Estimated by a model fitted to DFT

When As_Hf–Y_Hf in polar orthorhombic HfO2 (Pca21, no. 29) is calculated with ML-hybrid DFT (HSE06), the binding energy Eb for As_Hf⁺ + Y_Hf⁻ ⇌ (As_Hf-Y_Hf)⁰ (> 0 is attractive) is 0.42 eV.
When Au_C–Pt_Si in 4H-SiC is calculated with ML-predicted hybrid DFT (HSE06) (remark: shallow levels aren't counted), the (+/0) level relative to the valence band maximum is 0.84 eV.